ML estimates for known or invented materials (not calculations)

compound; symmetry; case; functional; remark; result
Ga0.51Y0.3Ta0.19O1.54N0.1 glass; -; -; ML-r²SCAN; a learned potential made the glass; ΔE_form -2.8 eV/atom
Al6Zn2FeO12 (aluminum zinc iron oxide); P2/m, no. 10; -; ML-HSE06; -; electronic dielectric constant 3.2
CrB/CdS(000-1) interface; -; -; ML-r²SCAN with HSE06 band edges; this method failed a lab check; electron barrier height 0.2 eV
Lu6Al2C; P4/mmm; -; ML-r²SCAN; -; average linear thermal expansion coefficient at room temperature 9 10⁻⁶/K
LaF2Al10; Cmcm, no. 63; (010) surface; ML-r²SCAN; -; workfunction 4.0 eV
Mg4V2O9 (magnesium vanadium oxide); P-3c1, no. 165; -; ML-r²SCAN; -; high-frequency dielectric constant ε_∞ (r2SCAN) 4.6
PdCu3(110) [Pm-3m] on a SnSb2Te4(0001) [R-3m] substrate; -; -; ML-r²SCAN+rVV10 with HSE06 band edges; this method failed a lab check; electron barrier height -0.1 eV
BaF2(111) [Fm-3m]/Ba2TiO4(001) [P21/c] heterostructure, coincidence cell 2; -; -; ML-r²SCAN+rVV10 with HSE06 band edges; -; valence-band edge of BaF2 above that of Ba2TiO4 -3.2 eV